Crystal & Space group & System & Theory & Remark & Result \\
\hline
C14H11Cl2Ge2N5 & P-1 & - & ML-r2SCAN+rVV10 & - & conduction-band effective mass 5.0 m_e \\
melt-quenched amorphous 70.2Nb$_{2}$O$_{5}$-24.6ZrO$_{2}$-5.3Y$_{2}$O$_{3}$ (mol%) & - & - & ML-r2SCAN+rVV10 & a learned potential made the glass & formation energy E$_{f}$ -3.00 eV/atom \\
Ca2CrTaO6 & I4/m & (110) surface & ML-r2SCAN+U & - & surface energy γ 1.52 J/m² \\
orthorhombic CoTbC$_2$(010) surface & Amm2 & - & ML-RPBE & - & N adsorption energy (RPBE) -0.31 eV \\
HoHg(100)/MoSi$_{2}$(001) & - & - & ML-r2SCAN+rVV10 & this method failed a lab check & work of separation per unit area 3.76 J/m² \\
Ge$_{3}$KO$_{4}$ & Pm-3n, #223 & (310) slab & ML-RPBE & - & N adsorption energy (RPBE) 1.40 eV \\
amorphous Zr86Y14 oxynitride with 23% N & - & - & ML-r2SCAN & a learned potential made the glass & total dielectric constant (electronic + ionic) 25.8 \\
Ag$_{9}$Ca$_{2}$In$_{2}$La$_{4}$Sn$_{6}$Zn$_{5}$ & Pm, #6 & - & ML-r2SCAN & - & plasma frequency 2.72 eV \\
amorphous Hf52B25Bi15Ti8 oxide & - & - & ML-r2SCAN with HSE06's shift & a learned potential made the glass; this method failed a lab check & predicted optical gap E$_{opt}$ from Tauc extrapolation 4.21 eV \\
AgInSTe & I2$_{1}$2$_{1}$2$_{1}$, #24 & - & ML-HSE06 with spin-orbit coupling where it matters, averaged at 300 K, over all directions & - & avg. m$_{h}$* at the HSE06 level 0.59 m_e \\
Al$_{2}$Au$_{6}$Cu & Fmmm, #69 & - & ML-r2SCAN+rVV10 & - & G 25.8 GPa \\
O$_{7}$S$_{2}$Sr$_{2}$ & Cm, #8 & - & ML-r2SCAN & - & predicted E$_{g}$ 5.42 eV \\